Machine-learning estimates, not calculations

{"compound": "Cd(0001) on W2B(101) (CuAl2 structure)", "method": "estimated r2SCAN+rVV10", "remark": "this method has passed no lab check, and failed one on pairs that react", "interfacial work of separation [J/m2]": 2.45}
{"compound": "P63/mmc La(0001) on P63/mmc MoSe2(0001)", "method": "estimated r2SCAN+rVV10", "remark": "this method failed a lab check: work of separation", "interfacial work of separation [J/m2]": 1.26}